Estimates for ideal, clean interfaces

1. hexagonal AuSn(10-10) grown on grossite CaAl4O7(100): ML-predicted r2SCAN+rVV10 (remark: this method failed a lab check: work of separation) work of separation 0.66 J/m²
2. orthorhombic ScSi(111) grown on trigonal MgI2(0001): ML-predicted r2SCAN+rVV10 (remark: this method failed a lab check: work of separation) work of separation 0.26 J/m²
3. I4/mmm In(101) on Pm-3m HoMg(100): ML-predicted r2SCAN+rVV10 work of separation 2.23 J/m²
4. monoclinic TiO(20-1) grown on tetragonal CaHI(001): ML-predicted r2SCAN+rVV10 (remark: this method failed a lab check: work of separation) work of separation 0.49 J/m²
5. cubic BeSe(110) grown on tetragonal GeO2(110): ML-predicted r2SCAN+rVV10 work of separation 0.44 J/m²
6. Pm-3m TlBr(110) on Pnma GdScO3(001): ML-predicted r2SCAN+rVV10 work of separation 0.96 J/m²
7. kagome CoSn(20-21) grown on tetragonal FeNi(001): ML-predicted r2SCAN+rVV10 work of separation 3.46 J/m²
8. cubic TmMg(100) grown on trigonal MgAl2C2(10-11): ML-predicted r2SCAN+rVV10 (remark: this method failed a lab check: work of separation) work of separation 1.99 J/m²
9. δ-NbN(100) grown on wurtz-stannite Cu2CdSiS4(010): ML-predicted r2SCAN+rVV10 (remark: this method failed a lab check: work of separation) work of separation 0.87 J/m²
10. orthorhombic Nb3B4(001) grown on α-Pt2Si(100): ML-predicted r2SCAN+rVV10 work of separation 3.98 J/m²
11. orthorhombic NiSi(111) grown on orthorhombic BaZnOS(001): ML-predicted r2SCAN+rVV10 (remark: this method failed a lab check: work of separation) work of separation 0.94 J/m²
12. hexagonal NdGa2(10-12) grown on fcc Au(100): ML-predicted r2SCAN+rVV10 work of separation 2.72 J/m²